Estimated by a model fitted to DFT

formula, method, remark, work of separation [J/m²]
TiC(100) on a BaMg₂P₂(0001) substrate, ML-estimated r2SCAN+rVV10, this method failed a lab check: work of separation, 1.3
Cu₂HgSiTe₄(001) on a SnO(001) substrate, ML-estimated r2SCAN+rVV10, -, 0.4
Ca₂SnO₄(010) on a CaPtF₆(011̄2) substrate, ML-estimated r2SCAN+rVV10, -, 1.2
ZnSe₂(110) on a HfS₃(001) substrate, ML-estimated r2SCAN+rVV10, -, 0.3
I4/mmm Mn3Ga(001) on Im-3m V(100), ML-estimated r2SCAN+rVV10, -, 3.9
ZrW₂(110) on a Ga₂AsP(100) [zincblende (110)] substrate, ML-estimated r2SCAN+rVV10, this method failed a lab check: work of separation, 3.6
NaH(100) on a BPO₄(100) substrate, ML-estimated r2SCAN+rVV10, -, 0.5
Fm-3m Mg2Si(110) on P63/mmc LiO(11-20), ML-estimated r2SCAN+rVV10, -, 2.3